We used a machine-learned model to estimate what the named method would give for every value below; these are not calculations or measurements. Some random noise has been added.

This section concerns Pd(111) bonded to polar orthorhombic hafnia-type HfO2(210) with B at a coverage of 0.19 ML in between (remark: not checked against measurements), whose relaxed separation energy per unit area in estimated DFT-r2SCAN is about 0.79 J m-2.
Next is the Tl(0001)/TaSi2(10-11) junction incorporating an amount of Ti equivalent to 1.43 ML (remark: this method has passed no lab check, and failed one on pairs that react), where estimated r2SCAN+rVV10 puts the work of separation (relaxed separated slabs minus the joined interface, per unit area, with the impurity on its preferred side) at 2.2 J m-2.
For the relaxed separation work (lower of the values for leaving the impurity on the film or on the substrate) for a film of Sn(100) on MoO2(100) with 7.3 S atoms per square nanometre at the interface (remark: this method has passed no lab check, and failed one on pairs that react), the estimated r2SCAN+rVV10 value is about 1.2 J m-2.
Our estimated r2SCAN+rVV10 estimate of the relaxed adhesion energy (work per area to split the interface, minimized over which surface keeps the impurity) for a film of Zr(0001) on AlF3(11-20) with 5.8 Mn atoms per square nanometre at the interface (remark: this method failed a lab check: a work of adhesion's change between two substrates) is 0.8 J m-2.
Checked the estimated DFT-r2SCAN interfacial work of separation for GaN(10-10) covered first with 7.0 Zr atoms per square nanometre and then with Sn(100) (remark: not checked against measurements) and got 1.8 J m-2.
The relaxed separation work (lower of the values for leaving the impurity on the film or on the substrate) for the In(101)/Hf-ended SrHfO3(101) stack with H at a coverage of 1.36 ML between the layers (remark: not checked against measurements), according to estimated DFT-r2SCAN, is 0.24 J m-2.
The estimated DFT-r2SCAN relaxed film-substrate work of separation for MgGa2O4(001) coated with Cu(111), with Ti at a dose of 5.8e14 cm^-2 at the boundary (remark: not checked against measurements) is about 2.08 J m-2.
For the work of separation after relaxation for the TiN(001)/Ti-ended Ti3SiC2(0001) stack with 6.2e14 atoms/cm² of P between the layers (remark: not checked against measurements), the estimated DFT-r2SCAN value is 1.1 J m-2.
Turning to Ni(111) on MgGa2O4(001) with an amount of O equivalent to 0.64 ML where the two meet (remark: this method failed a lab check: a work of adhesion's change between two substrates), the estimated r2SCAN+rVV10 relaxed interfacial work of separation amounts to 0.42 J m-2.
Note on TaB(111) coated with Na(110), with H at a coverage of 1.40 ML at the boundary (remark: this method has passed no lab check, and failed one on pairs that react): film-substrate work of separation (including relaxation, with the impurity remaining on the surface where it is more stable) with estimated r2SCAN+rVV10 is 1.1 J m-2.
We consider Si2N2O(110) coated with Co(0001), with a sheet density of 6.6e14 N atoms per cm² at the boundary (remark: this method failed its lab check), for which the estimated r2SCAN+rVV10 relaxed separation energy per unit area is 1.6 J m-2.
The estimated r2SCAN+rVV10 prediction for the work of adhesion (energy per area to part the interface into relaxed surfaces, leaving the impurity where the energy is lower) of an interface holding O at 0.86 monolayer coverage between Tl(0001) and Zr-ended Zr2SnC(0001) (remark: this method has passed no lab check, and failed one on pairs that react) is 1.0 J m-2.
The short answer is that the estimated r2SCAN+rVV10 relaxed separation work (lower of the values for leaving the impurity on the film or on the substrate) for La(111) bonded to Al-ended Ti3AlC2(0001) with an amount of S equivalent to 1.44 ML in between (remark: this method has passed no lab check, and failed one on pairs that react) is 0.4 J m-2.
Here the relaxed separation work (lower of the values for leaving the impurity on the film or on the substrate) for the Ni(001)/BiOCl(001) interface after the addition of 9.3 atoms of S per square nanometre (remark: this method failed a lab check: a work of adhesion's change between two substrates) is given by estimated r2SCAN+rVV10 as 0.4 J m-2.
Estimated r2SCAN+rVV10 predicts the work of separation for an overlayer of Au(111) on La2O3(0001) with Cl at 0.92 monolayer coverage at the buried interface (remark: this method failed a lab check: a work of adhesion's change between two substrates) to be about 1.19 J m-2.
